Machine-learning estimates, not calculations

We ran surrogate HSE06 hybrid DFT on selenium on the sulfur site next to the carbon interstitial (Se_{S}–C_{i}) in 2H-WS2 and found that its binding energy (positive if they attract) (Se_S(0) + C_i(-1) → Se_S–C_i(-1)) is 0.1 eV.

We ran estimated HSE06 hybrid DFT on boron on the strontium site next to calcium on the titanium site (BSr–CaTi) in tetragonal SrTiO3 and found that its binding energy (positive if they attract) (Fermi level at mid-gap) is 0.65 eV.

When S replacing N complexed with Cu replacing B in h-boron nitride is calculated with ML-estimated HSE06 hybrid DFT, the binding energy (positive if they attract) (Cu_B(0) + S_N(+1) → Cu_B–S_N(+1)) is 1.66 eV.

When the carbon interstitial next to the oxygen interstitial (C_{i}–O_{i}) in zinc-blende SiGe (ordered alloy) is calculated with estimated HSE06 hybrid DFT, the binding energy (positive if they attract) (between neutral defects) is 1.13 eV.